Estimates, from a fitted model

Columns: ML-estimated formation enthalpy [eV/atom]; ML-estimated thermal conductivity [W/(m K)]; ML-estimated volume per atom [Å³]; ML-estimated linear coefficient of thermal expansion [10⁻⁶/K]
Lu3GeTe2I3O9 = -2.2 1.21 19.82 13.2
Si4Au3F = -0.37 17.5 17.12 13.3
Cu₄B₆S₁₃ = -0.48 4.72 15.88 9.8
B1 CeC = -0.48 11.7 18.72 8.8
CuGe₂ = 0.02 39.3 16.94 15.6
EuCoO₃ = -2.4 5.9 10.76 9.8
Ta3BiO9 (P21/m) = -2.7 1.84 12.83 5.6
Cs₄FeSbCl₁₂ (No. 225) = -1.6 0.66 30.4 34.1
Pt₂VGa = -0.52 7.5 14.56 13.9
TeBr₄ = -0.39 0.54 35.4 36.0
H2Na2O5Se (P21) = -1.4 1.41 12.38 28.0
H₅As₇ = 0.11 2.61 18.20 22.6
OsW₂ = 0.04 23.7 15.22 5.8
BiSBr₀.₅₄Cl₀.₄₆ = -0.65 0.75 26.0 21.1
TiZn₄GeS₈ = -0.9 1.35 20.4 9.9
Li₉Ho₂W₃N₃O₁₂ = -2.3 1.97 11.03 15.8